ML estimates

With ML-r2SCAN, we obtain for amorphous Si0.83Ca0.17O1.032N0.532 (remark: a learned potential made the glass) a static dielectric constant of 7.2.

Calculations on amorphous Ge27Si29Te25Se19 with ML-r2SCAN (remark: a learned potential made the glass) yield a static dielectric constant of 15.

Calculations on amorphous Sc49Ge35La16 oxide with ML-r2SCAN (remark: a learned potential made the glass) yield a static dielectric constant of 16.

Calculations on amorphous Si86Hf14 oxynitride with 73% N with ML-r2SCAN (remark: a learned potential made the glass) yield a static dielectric constant of 9.

With ML-r2SCAN, we obtain for amorphous Mg43Hf39Si18 oxide (remark: a learned potential made the glass) a static dielectric constant of 13.

Calculations on amorphous Si0.83Mg0.17O0.126N1.136 with ML-r2SCAN (remark: a learned potential made the glass) yield a static dielectric constant of 9.

Calculations on amorphous Ge38Te22S24Se16 with ML-r2SCAN (remark: a learned potential made the glass) yield a static dielectric constant of 14.

With ML-r2SCAN, we obtain for amorphous 68.9SnO2–11.1In2O3–20WO3 (mol%) (remark: a learned potential made the glass) a static dielectric constant of 15.

With ML-r2SCAN, we obtain for amorphous 78TiO2–22TeO2 (mol%) (remark: a learned potential made the glass) a static dielectric constant of 28.

Calculations on amorphous Si13Zr19Te43Se25 with ML-r2SCAN (remark: a learned potential made the glass) yield a static dielectric constant of 15.

With ML-r2SCAN, we obtain for amorphous Nb45La36Si19 oxide (remark: a learned potential made the glass) a static dielectric constant of 19.

With ML-r2SCAN, we obtain for amorphous Si35Sb23Zn23Al19 oxide (remark: a learned potential made the glass) a static dielectric constant of 8.